Q: What does ML-r2SCAN give for orthorhombic Na$_3$La$_2$Tl$_9$AgGe$_4$Ir (Amm2)?
A: The maximum plasma energy ħω_p is 3.42 eV.

Task: estimate the ML-r2SCAN result for tetragonal WPt$_4$ (I4/m).
Answer: maximum plasma energy ħω_p 4.38 eV

Task: estimate the ML-r2SCAN result for CoRuMg6 (C2/m).
Answer: maximum plasma energy ħω_p 3.33 eV

Task: estimate the ML-r2SCAN result for hexagonal Y$_2$Ti$_3$Nb$_2$Ga$_7$Ni$_3$ (P$\bar{6}$m2).
Answer: maximum plasma energy ħω_p 2.56 eV

Task: estimate the ML-r2SCAN result for hexagonal BaTmPt$_8$Ge$_2$ (P6/mmm).
Answer: maximum plasma energy ħω_p 4.34 eV

Task: estimate the ML-r2SCAN result for monoclinic Hf$_2$MnNbBi$_2$Au$_6$ (C2/m).
Answer: maximum plasma energy ħω_p 4.29 eV

Q: What does ML-r2SCAN give for tetragonal SrLa$_2$MgNi (P4/mmm)?
A: The maximum plasma energy ħω_p is 3.26 eV.

Q: What does ML-r2SCAN give for SrNi2Sb2 (P4/nmm)?
A: The maximum plasma energy ħω_p is 4.50 eV.

Q: What does ML-r2SCAN give for tetragonal NaY$_3$S$_4$ (I4/mmm)?
A: The maximum plasma energy ħω_p is 5.10 eV.

Q: What does ML-r2SCAN give for orthorhombic Ca$_2$Ni$_3$Sn$_2$ (Pmma)?
A: The maximum plasma energy ħω_p is 3.72 eV.

Task: estimate the ML-r2SCAN result for orthorhombic PdSeAl (Pnma).
Answer: maximum plasma energy ħω_p 4.72 eV

Task: estimate the ML-r2SCAN result for orthorhombic Ni$_3$Ge (Pmmn).
Answer: maximum plasma energy ħω_p 5.55 eV

Task: estimate the ML-r2SCAN result for orthorhombic Ir$_3$FeGa$_2$ (Pmc2$_1$).
Answer: maximum plasma energy ħω_p 3.34 eV

Task: estimate the ML-r2SCAN result for ScCoZn (Pnma).
Answer: maximum plasma energy ħω_p 3.31 eV

Task: estimate the ML-r2SCAN result for orthorhombic V$_9$Fe$_8$Ni$_{12}$Ru$_4$W$_3$ (Amm2).
Answer: maximum plasma energy ħω_p 2.65 eV

Q: What does ML-r2SCAN give for orthorhombic Ca$_2$Zn$_5$Cr (Cmcm)?
A: The maximum plasma energy ħω_p is 3.65 eV.